Estimated by a model fitted to DFT

ML-r2SCAN+rVV10 gives Fm-3m Rb2Se(110) on I41/amd HfSiO4(101) a work of separation of 1.13 J/m². ML-r2SCAN+rVV10 gives cubic ZrMo2 (110) grown on C15 YRh2 (110) a work of separation of 5.42 J/m². ML-r2SCAN+rVV10 gives tetragonal WO3 (001) grown on half-Heusler NbFeSb (100) a work of separation of 1.3 J/m². ML-r2SCAN+rVV10 predicts that cubic C (111) grown on rhombohedral Ge4As2Te7 (0001) has a work of separation of 0.76 J/m². ML-r2SCAN+rVV10 gives Fm-3m LuN(100) on Pnma LaRhO3(110) a work of separation of 1.96 J/m². ML-r2SCAN+rVV10 gives tetragonal MoSi2 (101) grown on rhombohedral BaGeF6 (11-20) (remark: this method failed a lab check: work of separation) a work of separation of 0.71 J/m². ML-r2SCAN+rVV10 gives hexagonal GaN (10-10) grown on orthorhombic MgSiN2 (010) a work of separation of 1.75 J/m². ML-r2SCAN+rVV10 gives AgMg(110) on WB(110) (α-MoB structure) (remark: this method has passed no lab check, and failed one on pairs that react) a work of separation of 2.45 J/m². ML-r2SCAN+rVV10 gives Pm-3m NiAl(110) on Cmc21 SrBi2Ta2O9(100) (remark: this method failed a lab check: work of separation) a work of separation of 1.86 J/m². ML-r2SCAN+rVV10 gives Ta (110) bonded to C (001) (diamond structure) (remark: this method failed its lab check) a work of separation of 4.45 J/m². ML-r2SCAN+rVV10 gives Pm-3m TbMg(110) on Fd-3m TiW(100) [bcc (100)] a work of separation of 2.59 J/m². ML-r2SCAN+rVV10 predicts that orthorhombic P2O5 (100) grown on tetragonal Ga2AsP (100) [zincblende (110)] has a work of separation of 0.23 J/m². ML-r2SCAN+rVV10 predicts that tetragonal TiAl (101) grown on tetragonal Ba2TiSi2O8 (100) (remark: this method failed a lab check: work of separation) has a work of separation of 1.26 J/m². ML-r2SCAN+rVV10 predicts that pyrite-type CuS2 (100) grown on tetragonal ZrO2 (001) (remark: this method failed a lab check: work of separation) has a work of separation of 0.38 J/m². ML-r2SCAN+rVV10 predicts that rhombohedral KPrO2 (10-14) grown on trigonal BaMg2P2 (0001) has a work of separation of 0.85 J/m². ML-r2SCAN+rVV10 gives orthorhombic Cu2SnTe3 (121) grown on cubic K2O (110) (remark: this method failed a lab check: work of separation) a work of separation of 1.15 J/m².